Predictions of a model fitted to DFT for real and hypothetical materials (not calculations):

[ML-r2SCAN+rVV10 with HSE06 band edges] orthorhombic Ge2ON2(100) on a tetragonal ZnSnSb2(101) substrate, fit 3: valence-band edge of the film above that of the substrate = -2.80 eV
[ML-r2SCAN+rVV10 with HSE06 band edges] tetragonal BaSrTi2O6(100) [perovskite (110)] on a cubic Ge(110) substrate: valence-band edge of the film above that of the substrate = -3.53 eV
[ML-r2SCAN+rVV10 with HSE06 band edges] tetragonal MgF2(101) on a trigonal GeO2(01-11) substrate, fit 2: valence-band edge of the film above that of the substrate = -1.31 eV
[ML-r2SCAN+rVV10 with HSE06 band edges] cubic HoN(100) on a TiO2(110) (P42/mnm) substrate (remark: 4f levels left out): valence-band edge of the film above that of the substrate = 2.85 eV
[ML-r2SCAN+rVV10 with HSE06 band edges] SiO2(101) (P41212) on an orthorhombic As2O5(100) substrate: valence-band edge of the film above that of the substrate = -0.19 eV
[ML-r2SCAN+rVV10 with HSE06 band edges] P63mc GaN(10-10) on F-43m ZnTe(110): valence-band edge of the film above that of the substrate = -1.39 eV
[ML-r2SCAN+rVV10 with HSE06 band edges] cubic Li2Se(110) on an orthorhombic Rb2PtS2(001) substrate: valence-band edge of the film above that of the substrate = -2.48 eV
[ML-r2SCAN+rVV10 with HSE06 band edges] tetragonal HfGeO4(001) on a hexagonal AlN(10-10) substrate: valence-band edge of the film above that of the substrate = -1.95 eV
[ML-r2SCAN+rVV10 with HSE06 band edges] tetragonal K2PdCl4(001) on a tetragonal BaTiO3(100) substrate: valence-band edge of the film above that of the substrate = 0.01 eV
[ML-r2SCAN+rVV10 with HSE06 band edges] I-42d CuGaS2(110) on F-43m TiCoSb(100): valence-band edge of the film above that of the substrate = -0.34 eV
[ML-r2SCAN+rVV10 with HSE06 band edges] cubic SrCl2(110) on a cubic CsF(100) substrate: valence-band edge of the film above that of the substrate = 1.20 eV
[ML-r2SCAN+rVV10 with HSE06 band edges] tetragonal MgSb2O6(001) on a monoclinic HfO2(11-1) substrate: valence-band edge of the film above that of the substrate = -0.27 eV
[ML-r2SCAN+rVV10 with HSE06 band edges] C2/c CaGa4O7(100) on Pnma Sr2Si(010): valence-band edge of the film above that of the substrate = -3.86 eV
[ML-r2SCAN+rVV10 with HSE06 band edges] cubic BaZrO3(100) on a tetragonal MgF2(100) substrate: valence-band edge of the film above that of the substrate = 3.63 eV
[ML-r2SCAN+rVV10 with HSE06 band edges] tetragonal SrS2(100) on a tetragonal CuGaSe2(101) substrate: valence-band edge of the film above that of the substrate = -0.02 eV
[ML-r2SCAN+rVV10 with HSE06 band edges] tetragonal BaCu2O2(001) on a cubic CaF2(110) substrate: valence-band edge of the film above that of the substrate = 4.83 eV
[ML-r2SCAN+rVV10 with HSE06 band edges] cubic Na2O(111) on a rhombohedral YOF(0001) substrate: valence-band edge of the film above that of the substrate = 3.10 eV
[ML-r2SCAN+rVV10 with HSE06 band edges] rhombohedral KLuS2(10-14) on a tetragonal AgIn5Se8(001) substrate: valence-band edge of the film above that of the substrate = 0.31 eV
[ML-r2SCAN+rVV10 with HSE06 band edges] trigonal Sm2O2S(0001) on an orthorhombic AlGaN2(010) [wurtzite (10-10)] substrate (remark: 4f levels left out): valence-band edge of the film above that of the substrate = 0.00 eV
[ML-r2SCAN+rVV10 with HSE06 band edges] orthorhombic TcP3(100) on a rhombohedral Sb2Te2Se(0001) substrate: valence-band edge of the film above that of the substrate = -0.36 eV
[ML-r2SCAN+rVV10 with HSE06 band edges] cubic LiBr(100) on a monoclinic MgWO4(010) substrate: valence-band edge of the film above that of the substrate = 1.37 eV
[ML-r2SCAN+rVV10 with HSE06 band edges] hexagonal InGaO3(10-12) on a cubic Ge(110) substrate, fit 3: valence-band edge of the film above that of the substrate = -3.58 eV
[ML-r2SCAN+rVV10 with HSE06 band edges] monoclinic Ta2O5(110) on a cubic CaF2(110) substrate: valence-band edge of the film above that of the substrate = 2.73 eV
[ML-r2SCAN+rVV10 with HSE06 band edges] tetragonal BaTiO3(110) on a hexagonal MoS2(0001) substrate: valence-band edge of the film above that of the substrate = -1.40 eV